Estimated by a model fitted to DFT

Within estimated r2SCAN+rVV10, orthorhombic As2O5(100) covered by cubic CdSe(100) is found to have a work of separation of 1.32 J/m².
tetragonal TaMoN(001) covered by cubic YH2(110) was studied in estimated r2SCAN+rVV10, where its work of separation equals 1.7 J/m².
tetragonal Nb5Te4(110) covered by body-centered cubic Ta(110) was studied in estimated r2SCAN+rVV10, where its work of separation equals 2.3 J/m².
Within estimated r2SCAN+rVV10, Pm-3n V3Ge(110) on Fm-3m NiSi2(111) is found to have a work of separation of 4.48 J/m².
Within estimated r2SCAN+rVV10, hexagonal Dy(0001) covered by L12-ordered CuAu3(110) is found to have a work of separation of 3.64 J/m².
Ni(111)/KCl(001) was studied in estimated r2SCAN+rVV10 (remark: this method failed a lab check: a work of adhesion's change between two substrates), where its work of separation equals 0.45 J/m².
α-CaF2(110) covered by hexagonal YSi2(10-11) was studied in estimated r2SCAN+rVV10 (remark: this method failed a lab check: work of separation), where its work of separation equals 0.68 J/m².
Within estimated r2SCAN+rVV10, ilmenite-type CaSnO3(0001) covered by tetragonal TaO2(100) (remark: this method failed a lab check: work of separation) is found to have a work of separation of 0.8 J/m².
Pm-3m PrCd(110) on Cmce Ga(001) was studied in estimated r2SCAN+rVV10, where its work of separation equals 2.02 J/m².
Fm-3m DyH2(111) on R-3m SnSb2Te4(0001) was studied in estimated r2SCAN+rVV10 (remark: this method failed a lab check: work of separation), where its work of separation equals 0.95 J/m².
Within estimated r2SCAN+rVV10, hexagonal HfB2(11-20) covered by B2 NdZn(100) is found to have a work of separation of 3.67 J/m².
olivine-type BeAl2O4(100) covered by C11b TaNi2(001) was studied in estimated r2SCAN+rVV10 (remark: this method failed a lab check: work of separation), where its work of separation equals 1.83 J/m².
hexagonal GaS(0001) covered by rhombohedral PdCoO2(01-12) was studied in estimated r2SCAN+rVV10 (remark: this method failed a lab check: work of separation), where its work of separation equals 0.53 J/m².
Ir(111) on WO2(100) (tugarinovite structure) was studied in estimated r2SCAN+rVV10 (remark: this method has passed no lab check, and failed one on pairs that react), where its work of separation equals 2.04 J/m².
P21/m MoTe2(001) on P63/mmc LiO(0001) was studied in estimated r2SCAN+rVV10 (remark: this method failed a lab check: work of separation), where its work of separation equals 0.46 J/m².
hexagonal ScTe(10-10) covered by tetragonal Fe2B(101) was studied in estimated r2SCAN+rVV10, where its work of separation equals 1.36 J/m².
Within estimated r2SCAN+rVV10, Ag(001)/Mo2C(101) (remark: this method has passed no lab check, and failed one on pairs that react) is found to have a work of separation of 2.53 J/m².
Within estimated r2SCAN+rVV10, P-3m1 Ni2In3(10-10) on Pm-3m ZrIr3(100) is found to have a work of separation of 3.81 J/m².
Within estimated r2SCAN+rVV10, Sr(111)/corundum-structured Al2O3(11−20) (remark: this method failed a lab check: a work of adhesion's change between two substrates) is found to have a work of separation of 1.25 J/m².
Within estimated r2SCAN+rVV10, Fd-3m HfMo2(100) on Pm-3n Nb3Au(100) is found to have a work of separation of 5.65 J/m².
Within estimated r2SCAN+rVV10, lorándite TlAsS2(001) covered by α-Li3N(11-20) is found to have a work of separation of 1.25 J/m².
Pnma YF3(010) on P-43m Cu3VSe4(110) was studied in estimated r2SCAN+rVV10, where its work of separation equals 0.43 J/m².
InSe(0001) (P63/mmc) covered by orthorhombic YF3(101) was studied in estimated r2SCAN+rVV10, where its work of separation equals 0.29 J/m².
413 MAX phase AlTi4N3(0001) covered by CsCl-type TiTc(111) was studied in estimated r2SCAN+rVV10, where its work of separation equals 4.66 J/m².
cubic HfO2(110) covered by SiO2(001) (I-42d) was studied in estimated r2SCAN+rVV10, where its work of separation equals 2.85 J/m².
Within estimated r2SCAN+rVV10, cubic perovskite RbCaF3(100) covered by tetragonal GeO2(100) is found to have a work of separation of 0.69 J/m².
Within estimated r2SCAN+rVV10, tetragonal AlInP2(112) [zincblende (110)] covered by tetragonal BaSrTi2O6(110) [perovskite (100)] is found to have a work of separation of 0.97 J/m².
Within estimated r2SCAN+rVV10, Pnma YCrO3(001) on Pbam Bi2Al4O9(010) is found to have a work of separation of 0.86 J/m².
Within estimated r2SCAN+rVV10, tetragonal CuAl2(110) covered by B2 TbZn(110) is found to have a work of separation of 2.28 J/m².
Within estimated r2SCAN+rVV10, tetragonal KAlF4(001) covered by tetragonal YSi2(001) (remark: this method failed a lab check: work of separation) is found to have a work of separation of 0.2 J/m².
Ru(0001)/Ti2N(101) was studied in estimated r2SCAN+rVV10 (remark: this method has passed no lab check, and failed one on pairs that react), where its work of separation equals 4.13 J/m².
Within estimated r2SCAN+rVV10, orthorhombic PtSi(100) covered by orthorhombic MoGe2(001) is found to have a work of separation of 3.17 J/m².